Within ML-r²SCAN, monoclinic K2NbO9RbTa2 (space group P21/c) is found to have a bulk modulus of 132 GPa.

monoclinic C8H14CoN4O6 (space group P21) was studied in ML-r2SCAN+rVV10, where its bulk modulus equals 22.9 GPa.

Within ML-r²SCAN, cubic BaIPt3Y (space group F-43m) is found to have a bulk modulus of 72 GPa.

Within ML-GGA-PBEsol, monoclinic N15Sc3Ti5TlV6 (space group C2) is found to have a bulk modulus of 251 GPa.

ScNbRh2Bi2 (space group Pmn21) was studied in ML-r²SCAN, where its bulk modulus equals 129 GPa.

ZrFeSb4Ga2 (space group P4/mmm) was studied in ML-r²SCAN, where its bulk modulus equals 72 GPa.

orthorhombic HfMnNb2 (space group Immm) was studied in ML-r²SCAN, where its bulk modulus equals 170 GPa.

orthorhombic GaScTc (space group Imma) was studied in ML-r²SCAN, where its bulk modulus equals 147 GPa.

orthorhombic Ac2CrH4 (space group Pnma) was studied in ML-r2SCAN+rVV10, where its bulk modulus equals 58 GPa.

Within ML-r2SCAN+rVV10, triclinic C9H15N3O6S (space group P-1) is found to have a bulk modulus of 17.8 GPa.

orthorhombic NbTaW (space group Fmm2) was studied in ML-r2SCAN+rVV10, where its bulk modulus equals 231 GPa.

YHSiO3 (space group P-62c) was studied in ML-r²SCAN, where its bulk modulus equals 123 GPa.

tetragonal Hf2PtSi2 (space group P4/mbm) was studied in ML-r²SCAN, where its bulk modulus equals 182 GPa.

monoclinic IrLa8Pd2 (space group C2/m) was studied in ML-r²SCAN, where its bulk modulus equals 34.8 GPa.

tetragonal In2MgPo4 (space group I-42m) was studied in ML-r²SCAN, where its bulk modulus equals 22.9 GPa.

LiPt3P3 (space group Pbam) was studied in ML-r²SCAN, where its bulk modulus equals 143 GPa.

monoclinic Li16MnO32V7 (space group C2/m) was studied in ML-r2SCAN+U, where its bulk modulus equals 62 GPa.

Within ML-r2SCAN+U, monoclinic MnNb3O8 (space group Cm) is found to have a bulk modulus of 146 GPa.

Within ML-r2SCAN+rVV10, rhombohedral Fe3Ge3O6S5Tl3 (space group R3m) is found to have a bulk modulus of 32.4 GPa.

Within ML-r2SCAN+U, rhombohedral Bi3CrO24S6Sn2 (space group R3) is found to have a bulk modulus of 41.5 GPa.

rhombohedral Au2Be16Sc (space group R3m) was studied in ML-r²SCAN, where its bulk modulus equals 130 GPa.

Ga16As15I (space group P3m1) was studied in ML-r²SCAN, where its bulk modulus equals 65 GPa.

Within ML-r2SCAN+U+rVV10, monoclinic Ca5O9S6 (space group Cc) is found to have a bulk modulus of 56 GPa.

orthorhombic Ca3FIn3 (space group Imm2) was studied in ML-r²SCAN, where its bulk modulus equals 39.3 GPa.

CePd2Ge (space group Pnma) was studied in ML-r²SCAN, where its bulk modulus equals 107 GPa.

Within ML-r²SCAN, Sr4Sc4MnCuNi2Au2 (space group P1) is found to have a bulk modulus of 43.0 GPa.

orthorhombic AuPt4Sc2Sn3Zr4 (space group Pmmm) was studied in ML-r²SCAN, where its bulk modulus equals 139 GPa.

cubic MgScZn2 (space group Fm-3m) was studied in ML-r²SCAN, where its bulk modulus equals 75 GPa.

Within ML-r2SCAN+rVV10, C7H8O2S (space group P21/c) is found to have a bulk modulus of 11.9 GPa.

Within ML-r2SCAN+rVV10, rhombohedral HNbSe2 (space group R3m) is found to have a bulk modulus of 49.8 GPa.

monoclinic Ba2KMg2O5Rb (space group Cm) was studied in ML-r2SCAN+rVV10, where its bulk modulus equals 64 GPa.

BaSrTi2N4 (space group P4mm) was studied in ML-r²SCAN, where its bulk modulus equals 119 GPa.